{"compound": "monoclinic CaMg3Zr2Ta6Cu4O24", "space_group": "Cm, monoclinic", "method": "ML-r²SCAN+U", "estimated band gap [eV]": 1.4}
{"compound": "trigonal TlCa3InTe4", "space_group": "P3m1, trigonal", "method": "ML-rev-vdW-DF2", "estimated band gap [eV]": 0.3}